# Predictions of a model fitted to DFT for real and hypothetical materials (not calculations)

| Crystal | Symmetry | Functional | Optical birefringence at 589 nm |
|---|---|---|---|
| Cs2RbUF8 | I-4m2 | ML-r²SCAN+U shifted to the HSE06 gap | 0.0088 |